Estimates, from a fitted model

For each compound: ML-estimated fusion temperature [K]; ML-estimated thermal conductivity [W/(m K)]; ML-estimated atomic volume Ω [Å³]
SbBr5 = 320, 0.79, 36.6
Ag<sub>0.35</sub>Bi<sub>0.55</sub>I<sub>1.6</sub>Br<sub>0.4</sub> = 640, 0.242, 37.9
rubidium strontium fluoride = 1400, 2.37, 20.1
LiCa<sub>3</sub>Br<sub>7</sub> = 880, 0.82, 29.7
Ca4Hf3SO13 = 2200, 2.05, 13.00
YZr<sub>2</sub> = 1700, 13.8, 26.2
Cs<sub>1.34</sub>Ho<sub>0.66</sub> = 520, 3.40, 71.2
GdClS [P4/nmm] = 1500, 1.52, 22.8
PrGaPd = 1400, 8.7, 21.0
Dy<sub>26</sub>Pd<sub>8</sub>In<sub>9</sub> = 1300, 4.67, 25.8
CsK<sub>2</sub>Rb<sub>2</sub>Mn<sub>2</sub>Sb<sub>3</sub> = 970, 0.89, 37.0
Rb<sub>3</sub>LaF<sub>6</sub> [Fm-3m] = 1200, 1.25, 22.2
MgAs<sub>2</sub>O<sub>6</sub> = 1400, 12.4, 9.91
RuPrO<sub>3</sub> = 1900, 3.27, 12.13
NaSeCO = 610, 1.68, 18.99
IH3F = 220, 1.34, 17.82
Al<sub>2</sub>FeS<sub>4</sub> = 1500, 2.80, 19.05
Gd5In3 = 1500, 3.71, 28.8
CsAgP<sub>2</sub>S<sub>6</sub> = 780, 0.70, 25.7
cesium pertechnetate [I4<sub>1</sub>/a] = 810, 1.55, 20.7
CoI<sub>3</sub> = 560, 1.08, 33.9
HoTe<sub>0.792</sub>S<sub>0.198</sub>O<sub>0.006</sub> [Fm-3m] = 2100, 8.4, 26.5
Ir<sub>3</sub>Al<sub>4</sub> = 2000, 39.1, 14.59
Ba<sub>3</sub>CoO<sub>8</sub>Pb<sub>2</sub> = 1500, 1.48, 15.44